Estimates only: a machine-learned model predicted what each named method would give, and no value below is a calculation or measurement. Some random noise has been added.

Surrogate r2SCAN puts the segregation energy per dopant atom for one Ta atom in an interstitial position sitting between the RhSi (FeSi type) film and the Si(110) surface (remark: an idealized interface) at -3.0 eV.
For an interstitial O atom in the interfacial region of YRh5/Si(110) (remark: an idealized interface), the dopant segregation energy (positive if the dopant prefers the semiconductor interior to every interface site) at the surrogate r2SCAN level of theory is -0.7 eV.
For reference, the surrogate r2SCAN segregation energy for a single Al interstitial at the boundary between Si(001) and a film of Ta (remark: an idealized interface) is -2.9 eV.
In surrogate r2SCAN, the segregation energy (negative when the best interface site is more stable than a site inside the semiconductor) associated with interstitial Cl at the interface of amorphous Zr0.9Al0.1O1.95 on Si(001) (remark: an idealized interface; a learned potential made the glass) is -5.0 eV.
The segregation energy (negative when the best interface site is more stable than a site inside the semiconductor) obtained with surrogate r2SCAN for an interface between HfRh and Si(111) containing a single Au interstitial (remark: an idealized interface) is -2.0 eV.
Estimated segregation energy (best interface site versus semiconductor bulk, negative values favour pile-up) for interstitial N in the interfacial region of Mo/Si(111) (remark: an idealized interface) (surrogate r2SCAN): -1.5 eV.
The value we adopt for the surrogate r2SCAN interfacial segregation energy of Si at a site normally held by Ge at the interface between W and Ge(001) (remark: an idealized interface) is -0.8 eV.
